A fitted model's guesses (not simulated directly).

GaGeCN(110) surface [No. 29] was studied in ML-DFT (r2SCAN), where its surface energy σ equals 1.93 J m-2.
Within ML-DFT (PBEsol), VNb2TaTe8 [No. 164] is found to have an electron-phonon resistivity at 300 K of 153 μΩ·cm.
N incorporated on the Se sublattice (NSe) in Ge4Se3S [No. 2] was studied in ML-hybrid DFT (HSE06) (remark: further charges may be stable), where its (0/−1) acceptor level above the valence band equals 0.14 eV.
Within ML-r2SCAN with HSE06's shift, As21Ge34Se39Te6 glass (remark: a learned potential made the glass; this method failed a lab check) is found to have a predicted Tauc gap of 0.95 eV.